Surrogate-model predictions

1. film of tetragonal Mo3B2(110) on rhombohedral PtCoO2(0001): ML-predicted r2SCAN+rVV10 interface separation energy 6.7 J/m^2
2. Cmcm CaAg(010) on Pm-3m TbMg(111): ML-predicted r2SCAN+rVV10 interface separation energy 1.4 J/m^2
3. film of trigonal zirconium ditelluride (0001) on hexagonal Ti2GaN(0001): ML-predicted r2SCAN+rVV10 interface separation energy 2 J/m^2
4. film of hexagonal hafnium(0001) on cubic cobalt disilicide (110): ML-predicted r2SCAN+rVV10 interface separation energy 4.4 J/m^2
5. Fm-3m CsF(100) on Fd-3m MgAl2O4(100): ML-predicted r2SCAN+rVV10 interface separation energy 1.4 J/m^2
6. film of tetragonal indium(101) on cubic aluminum(100): ML-predicted r2SCAN+rVV10 interface separation energy 1.3 J/m^2
7. film of cubic FeCo(110) on trigonal magnesium antimonide (01-11): ML-predicted r2SCAN+rVV10 (remark: this method failed a lab check: work of separation) interface separation energy 1.8 J/m^2
8. film of rhombohedral KYS2(10-14) on tetragonal bismuth oxyselenide (103): ML-predicted r2SCAN+rVV10 interface separation energy 1 J/m^2
9. film of orthorhombic BiGaO3(100) on monoclinic HZO(001) [ferroelectric hafnia (100)]: ML-predicted r2SCAN+rVV10 interface separation energy 1.9 J/m^2
10. film of hexagonal zirconium(10-11) on orthorhombic zinc orthostannate (001) [spinel (100)]: ML-predicted r2SCAN+rVV10 (remark: this method failed a lab check: work of separation) interface separation energy 4.1 J/m^2
11. film of hexagonal rhenium(0001) on cubic potassium(110): ML-predicted r2SCAN+rVV10 interface separation energy 1.2 J/m^2
12. interface between chromium(110) and scheelite-type barium tungstate (101): ML-predicted r2SCAN+rVV10 (remark: this method failed a lab check: a work of adhesion's change between two substrates) work of interfacial separation per unit area 0.7 J/m^2